Machine-learning estimates, not calculations

formula, space group, case, functional, migration barrier [eV]
ZnS (zinc sulphide), F-43m, "Si_i migration, zinc-blende, 2+ charge state", ML-hybrid DFT (HSE06), 0.94
ZnO (zinc oxide), P6_3mc, "N_i migration, wurtzite, neutral charge state", ML-predicted DFT (r2SCAN), 1.73
TiC, Fm-3m, "Pt migration by the vacancy mechanism, rock-salt, on Ti's site, paired with a vacancy of Ti", ML-estimated DFT (r2SCAN), 5.06
GaSb (gallium antimonide), F-43m, "Be_i migration, zinc-blende, 2+ charge state", ML-predicted DFT (r2SCAN), 0.51
WSe2 (tungsten diselenide), P6_3/mmc, "In_i migration, bulk 2H, 1+ charge state", estimated DFT (r2SCAN), 1.44
InP (indium phosphide), F-43m, "Mo_i migration, zinc-blende, 2+ charge state", estimated DFT (r2SCAN), 1.16
Sc2O3 (scandia), Ia-3, "Co_i migration, bixbyite, 1+ charge state", ML-hybrid DFT (HSE06), 1.38
HfO2 (hafnia), Pca2_1, "Br–vacancy pair moving on the O sublattice, polar orthorhombic, 3+ charge state", ML-DFT (r2SCAN), 1.72